Estimated by a model fitted to DFT

With estimated HSE06, we obtain for one Nb atom in place of a host Si atom and one Li atom in place of a host Si atom on neighbouring sites in beta-Si3N4 (remark: shallow levels aren't counted) a transition level for -2/-3 relative to the VBM of 4.93 eV.
Calculations on C on O's site next to interstitial Ni in rutile SnO2 with surrogate HSE06 (remark: shallow levels aren't counted) yield a thermodynamic +7/+6 level above the valence band of 0.26 eV.
With ML-estimated HSE06, we obtain for bromine replacing an oxygen atom paired with a chlorine interstitial in β-Ga2O3 (remark: shallow levels aren't counted) a +1/0 level relative to the VBM of 3.04 eV.
Calculations on Ga substituting for Mo immediately neighbouring Ti on the Mo sublattice in 2H-MoS2 with ML-HSE06 (remark: shallow levels aren't counted) yield a -1/-2 thermodynamic level (from VBM) of 0.51 eV.
Calculations on Ge occupying one Zr site directly beside a single Ca atom replacing Hf in Hf0.5Zr0.5O2 in hafnia's polar orthorhombic form, with Hf and Zr in alternate (001) planes with ML-HSE06 (remark: shallow levels aren't counted) yield a 0/-2 charge-state transition energy above the VBM of 1.35 eV.
Calculations on an extra H atom between lattice sites in the first coordination shell of La substituting for Al in wurtzite AlN (P63mc) with surrogate HSE06 (remark: shallow levels aren't counted) yield a +1/-1 thermodynamic level (from VBM) of 3.5 eV.
Calculations on rhenium replacing a hafnium atom next to a S_O substitution in hafnon, HfSiO4 with ML-predicted HSE06 (remark: shallow levels aren't counted) yield a position of the -3/-4 level above the VBM of 6.96 eV.
Calculations on the first-neighbour pair formed by an interstitial Cl atom and substitutional Au on the Si site in silicon with ML-predicted HSE06 (remark: shallow levels aren't counted) yield a transition level for +2/+1 relative to the VBM of 0.01 eV.
Calculations on Cu substituting for Al paired with Re substituting for Al in rhombohedral LaAlO3 with surrogate HSE06 (remark: shallow levels aren't counted) yield a transition level above valence band (+4/+3) of 0.56 eV.
With ML-predicted HSE06, we obtain for a nearest-neighbor pair of Sn at an Al site and a Ca_Al substitution in α-Al2O3 (remark: shallow levels aren't counted) an energy of the 0/-2 transition above the valence band top of 6.21 eV.
Calculations on a nearest-neighbor pair of K at a Mg site and Cu replacing a Mg atom in rock-salt MgO with ML-estimated HSE06 (remark: shallow levels aren't counted) yield a transition level above valence band (+2/+1) of 0.17 eV.
With surrogate HSE06, we obtain for a substitutional vanadium impurity at the Si site next to a substitutional P impurity at the Si site in zincblende SiGe (compositionally ordered alloy) (remark: shallow levels aren't counted) a (+/0) defect level above the top of the valence band of 0.33 eV.
With ML-HSE06, we obtain for Lu substituting for Zn in the first coordination shell of a single H interstitial in wurtzite ZnO (remark: shallow levels aren't counted) a +2/0 charge-state transition energy above the VBM of 2.45 eV.
Calculations on Be on In's site next to interstitial Co in bixbyite In2O3 with ML-estimated HSE06 (remark: shallow levels aren't counted) yield a transition level above valence band (+2/+1) of 1.27 eV.
With estimated HSE06, we obtain for the Ge_Zr-Fe_i complex in zircon (ZrSiO4) (remark: shallow levels aren't counted) a position of the +3/+2 level above the VBM of 1.3 eV.
Calculations on a nearest-neighbor pair of W at a B site and substitutional K on the B sublattice in h-BN (P63/mmc) with ML-estimated HSE06 (remark: shallow levels aren't counted) yield a transition level above valence band (-1/-2) of 5.2 eV.
Calculations on the P_Ga-Sr_Ga complex in wurtzite GaN with ML-estimated HSE06 (remark: shallow levels aren't counted) yield a thermodynamic charge transition level (+2/+1) from the valence band of 0.07 eV.
Calculations on a complex of nickel in place of one indium atom and zinc on the indium site in zinc-blende InP (F-43m) with surrogate HSE06 (remark: shallow levels aren't counted) yield a position of the -1/-2 level above the VBM of 0.64 eV.
With ML-predicted HSE06, we obtain for a nearest-neighbor pair of the O vacancy and substitutional C on the O sublattice in bixbyite Y2O3 (remark: shallow levels aren't counted) a transition level above valence band (+8/+6) of 1.44 eV.
With surrogate HSE06, we obtain for the C_O-S_O pair in polar orthorhombic HfO2 (Pca21) (remark: shallow levels aren't counted) a +6/+4 charge-state transition energy above the VBM of 2.56 eV.
Calculations on a nearest-neighbor pair of a F_N substitution and Cl replacing a N atom in orthorhombic Si2N2O with ML-HSE06 (remark: shallow levels aren't counted) yield a transition level for +2/0 relative to the VBM of 3.44 eV.
Calculations on a nearest-neighbor pair of substitutional Ti on the Ge sublattice and N in place of one Ge atom in germanium with ML-estimated HSE06 (remark: shallow levels aren't counted) yield a 0/-1 thermodynamic level (from VBM) of 0.24 eV.
Calculations on substitutional Mg on the Zr site immediately neighbouring one N atom in an interstitial position in monoclinic ZrO2 with ML-estimated HSE06 (remark: shallow levels aren't counted) yield a transition level above valence band (-1/-3) of 3.2 eV.
With ML-predicted HSE06, we obtain for a complex of As substituting for O and a K interstitial in α-quartz SiO2 (remark: shallow levels aren't counted) a +1/0 thermodynamic level (from VBM) of 2.85 eV.